Y3Ta3Ti2 (space group P63/mcm) / ML-DFT-r2SCAN / reflectance R(λ_dip) 51.8 %
BiSn2Ba2 (space group P4/mbm) / ML-r2SCAN+rVV10 / reflectance R(λ_dip) 44.5 %
In5Rh6Nb (space group Cmmm) / ML-DFT-r2SCAN / reflectance R(λ_dip) 49.6 %
Zn6MnPtBa2 (space group R-3m) / ML-DFT-r2SCAN / reflectance R(λ_dip) 47.1 %
Zn2RhRuCo2Ta2 (space group P-4m2) / ML-DFT-r2SCAN / reflectance R(λ_dip) 47.8 %
GaAl2Sn3 (space group P-3m1) / ML-DFT-r2SCAN / reflectance R(λ_dip) 74.9 %
In4AgZn (space group Pnnm) / ML-DFT-r2SCAN / reflectance R(λ_dip) 79.4 %
ZnTa5Al4 (space group C2/m) / ML-DFT-r2SCAN / reflectance R(λ_dip) 48.7 %